Crystal & Symmetry & System & Theory & Remark & Result \\
\hline
Sc46Ba31B23 metallic glass & - & - & ML-r²SCAN & a learned potential made the glass & density 3.72 g/cm³ \\
bilayer of MnC2N2H2S2Cl & - & - & ML-r2SCAN+rVV10 & this method failed a lab check & work of separation 0.247 J/m² \\
beryllium cadmium nickel oxide (Be3Cd2Ni4O9) & R-3m, #166 & - & ML-r²SCAN & - & formation energy -1.70 eV per atom \\
Gd4Al4Br21F3 & R3 & - & ML-HSE & - & estimated band gap 4.50 eV \\
SrZn4O5 & P213 & - & ML-HSE & - & estimated band gap 2.75 eV \\
Fm-3m YP(100) on R-3m CsLaS2(10-14), fit 2 & - & - & ML-r2SCAN+rVV10 with HSE06 band edges & this method failed a lab check & electron barrier 1.20 eV \\
NaSn4(PO4)3(11-23) & R3c, #161 & - & ML-r²SCAN & - & surface energy 0.43 J/m² \\
Zr-Pt-Ga-Bi compound Zr2Pt2GaBi & I-42d, #122 & Ta_{Bi} defect, at the allowed chemical potentials that minimize its formation energy & ML-r2SCAN with HSE06 band edges & further charges may be stable & formation energy with Fermi level in mid gap 1.96 eV \\
BaMg5Sb4 & P-3m1 & Sb vacancy & ML-HSE & further charges may be stable & transition level above valence band (0/-1) 0.99 eV \\
sodium cadmium scandium fluoride (NaCdScF6) & P4_2nm, #102 & (110) surface plane & ML-r²SCAN & - & adsorption energy of S by r2SCAN 1.17 eV \\
sodium niobium sulfide (NaNbS3) & Pnma, #62 & - & ML-r2SCAN+rVV10 & - & estimated band gap 0.71 eV \\
Y4PoS5(100) & C2/m, #12 & from the bulk band edges & ML-r²SCAN & - & ionization potential 4.67 eV \\
HfO2 (11-1) (P2_1/c)/LiC (101) (Immm) interface & - & - & ML-r2SCAN+rVV10 & this method failed a lab check & work of separation 1.06 J/m² \\
niobium molybdenum germanide (NbMoGe) & Pnma, #62 & (001) surface plane & ML-r²SCAN & - & surface energy 2.20 J/m² \\
junction between In0.125Al0.3125Ga0.5625As and Ge (substrate: Si0.65625Ge0.21875Sn0.125(001)) & - & - & ML-HSE06 + spin-orbit coupling & this method failed a lab check & electron barrier from the first layer into the second -0.12 eV \\
Zr-Ta-Zn compound Zr2TaZn & P4/mmm, #123 & - & ML-r²SCAN & - & formation energy -0.06 eV per atom \\